Machine-learning estimates, not calculations

ThIr5(10-10) on a NiB(010) substrate
functional: estimated r2SCAN+rVV10
work of separation (WoS): 3.37 J/m2

HoRh(100) on a Co2FeAl(111) substrate
functional: estimated r2SCAN+rVV10
work of separation (WoS): 4.57 J/m2

Cu2GeTe3(010) on a CuInSe2(110) substrate
functional: estimated r2SCAN+rVV10
remark: this method failed a lab check: work of separation
work of separation (WoS): 0.96 J/m2

CoAl(110) on a TbTe(100) substrate
functional: estimated r2SCAN+rVV10
work of separation (WoS): 1.66 J/m2

LaSe(100) on a CoGa3(100) substrate
functional: estimated r2SCAN+rVV10
work of separation (WoS): 1.76 J/m2

Al(111) on a cubic CuI(111)A substrate
functional: estimated r2SCAN+rVV10
remark: this method failed a lab check: work of separation
work of separation (WoS): 0.81 J/m2

Re(0001) on TiSi2(001) (C49 structure)
functional: estimated r2SCAN+rVV10
remark: this method has passed no lab check, and failed one on pairs that react
interfacial cleavage energy: 4.01 J/m2

PtSe2(0001) on a hexagonal GaN(0001)B substrate
functional: estimated r2SCAN+rVV10
remark: this method failed a lab check: work of separation
work of separation (WoS): 0.68 J/m2

Cu(111) on an Ag3PS4(010) substrate
functional: estimated r2SCAN+rVV10
remark: this method failed a lab check: work of separation
work of separation (WoS): 1.28 J/m2

Nb3S4(10-10) on an ε-GaSe(0001) substrate
functional: estimated r2SCAN+rVV10
remark: this method failed a lab check: work of separation
work of separation (WoS): 0.76 J/m2

P-3m1 MgAl2C2(0001) on F-43m InAs(111)A
functional: estimated r2SCAN+rVV10
work of separation (WoS): 0.67 J/m2

HoRh(100) on a V3B4(001) substrate
functional: estimated r2SCAN+rVV10
work of separation (WoS): 4.71 J/m2

Mo3Ge(100) on a Sr2SnS4(100) substrate
functional: estimated r2SCAN+rVV10
remark: this method failed a lab check: work of separation
work of separation (WoS): 1.49 J/m2

P63/mcm Hf5Ge3(10-10) on Fm-3m NbN(100)
functional: estimated r2SCAN+rVV10
work of separation (WoS): 3.36 J/m2

Mo2C(010) on a HoTl(111) substrate
functional: estimated r2SCAN+rVV10
work of separation (WoS): 3.45 J/m2

AlWO4(20-1) on a rhombohedral Al2O3(01-12) substrate
functional: estimated r2SCAN+rVV10
work of separation (WoS): 0.69 J/m2

SrSn(010) on an Al(111) substrate
functional: estimated r2SCAN+rVV10
work of separation (WoS): 0.95 J/m2

Ag(111) on a LuPd(111) substrate
functional: estimated r2SCAN+rVV10
work of separation (WoS): 2.3 J/m2

FeCo(110) on a hexagonal CdSe(10-10) substrate
functional: estimated r2SCAN+rVV10
remark: this method failed a lab check: work of separation
work of separation (WoS): 1.36 J/m2

β-MoTe2(001) on a LaSeF(0001) substrate
functional: estimated r2SCAN+rVV10
remark: this method failed a lab check: work of separation
work of separation (WoS): 0.39 J/m2

MoSi2(001) on an AcH2(110) substrate
functional: estimated r2SCAN+rVV10
work of separation (WoS): 1.63 J/m2

Mg(0001) on TiSi2(111) (C54 structure)
functional: estimated r2SCAN+rVV10
remark: this method has passed no lab check, and failed one on pairs that react
interfacial cleavage energy: 1.45 J/m2

Hf2Ge(112) on an YB12(111) substrate
functional: estimated r2SCAN+rVV10
work of separation (WoS): 4.86 J/m2

MgO2H2(0001) on a CaCd2P2(0001) substrate
functional: estimated r2SCAN+rVV10
work of separation (WoS): 0.37 J/m2

TiSi(001)–Li(110) interface
functional: estimated r2SCAN+rVV10
remark: this method has passed no lab check, and failed one on pairs that react
interfacial cleavage energy: 1.88 J/m2

Li(110) on a Ra(100) substrate
functional: estimated r2SCAN+rVV10
work of separation (WoS): 0.52 J/m2

SnS2(0001) on an YI3(0001) substrate
functional: estimated r2SCAN+rVV10
work of separation (WoS): 0.2 J/m2

LaPt2(111) on a SrMnO3(111) substrate
functional: estimated r2SCAN+rVV10
remark: this method failed a lab check: work of separation
work of separation (WoS): 3.69 J/m2

WB(001) on a hexagonal GaN(10-10) substrate
functional: estimated r2SCAN+rVV10
remark: this method failed a lab check: work of separation
work of separation (WoS): 2.3 J/m2

YGe(001) on a hexagonal Si3N4(10-10) substrate
functional: estimated r2SCAN+rVV10
remark: this method failed a lab check: work of separation
work of separation (WoS): 2.28 J/m2

Li(110) on a KPrS2(10-14) substrate
functional: estimated r2SCAN+rVV10
remark: this method failed a lab check: work of separation
work of separation (WoS): 0.67 J/m2

rutile-structured SiO2(100)–Rh(001) interface
functional: estimated r2SCAN+rVV10
remark: this method failed a lab check: a work of adhesion's change between two substrates
interfacial cleavage energy: 0.51 J/m2